Rough figures, taken from calculations and perturbed at random.

The predicted work of adhesion W_adh for rigid separation for the 1T-TaS2/1L-BiOI contact, using approximate r2SCAN+rVV10, is 0.02 J/m².
The valence band offset ΔE_v (positive if lower in the second layer) obtained with approximate HSE06 + spin-orbit coupling for the Al0.125In0.875P/InP heterojunction, coherently strained to (001)-oriented InP is 0.09 eV.
Turning to substitutional S on the As site at the In0.25Ga0.75As/GaAs(001) interface (sheet concentration of 1.56×10¹⁴ atoms/cm²), the approximate r2SCAN meta-GGA energy at the As site in bulk GaAs relative to the main interface site amounts to 0.14 eV.
The predicted valence band offset ΔE_v (positive if lower in the second layer) for the InP/In0.9375Ga0.0625As0.125P0.875 heterojunction, coherently strained to (001)-oriented InP, using approximate HSE06 + spin-orbit coupling, is -0.26 eV.
If you need the migration barrier in all three dimensions for Ag_i diffusion in tetragonal strontium titanate (#140, q = +1), approximate r2SCAN meta-GGA gives 1.07 eV.
The entry for the complex formed by O-site N and O-site F in anatase (titanium dioxide) records the approximate r2SCAN meta-GGA lowest energy found at a separation of 3.73 Å relative to the nearest-neighbor pair (charge state 0) as 0.1 eV.
In the case of the Si0.75Ge0.25/Si(001) heterostructure with an interfacial Ge or Si atom replaced by Al (sheet concentration of 1.69×10¹⁴ atoms/cm²) (remark: the alloy is an ordered stand-in), the energy to move the dopant from the silicon interior to the Si0.75Ge0.25 interior from approximate HSE06 hybrid DFT is about -0.14 eV.
[approximate PBE0] The pairing energy (positive means attraction) for Ti_Al^0 + H_i^-1 -> (Ti_Al–H_i)^-1 for the complex formed by H at an interstitial site and Al-site Ti in alpha-alumina (#167) is 0.9 eV.
Using approximate r2SCAN+rVV10 with HSE06 band edges, we find that the conduction band offset ΔE_c (positive if lower in the substrate) for trigonal Si3N4(10-10) deposited on trigonal GeO2(10-10) is about 3.04 eV.
Question: For Mg_i diffusion in monoclinic hafnium oxide (#14, q = +2), what is the 2D migration barrier in the (-1 0 2) plane in approximate r2SCAN meta-GGA? Answer: about 2.17 eV.
Going by approximate r2SCAN meta-GGA, the energy at the top of the highest solute-atom jump for diffusion of the Ru_Au-V_Au complex in gold should be about 1.54 eV.
Using approximate r2SCAN (Ansatz, on a learned potential's structure, coarse mesh), we find that the segregation energy per point defect for a Σ5(210) grain boundary in Cu with C at interstitial site 1 (2-fold supercell) is about -0.81 eV.
